Estimates, from a fitted model

For each compound: ML-estimated heat of formation [eV atom⁻¹]; ML-estimated melting point [kelvin]; ML-estimated average volume per atom [Å³]; ML-estimated bulk modulus [GPa]
Si3Hg2SO10 -2.1, 1000, 13.74, 62
NdTa6 0.06, 2200, 20.0, 139